ML estimates for known or invented materials

Within ML-r²SCAN+rVV10, P6/mmm YSi2(11-20) on Fm-3m AgCl(110), fit 2 is found to have an interface dipole potential step ΔV of -1.5 eV.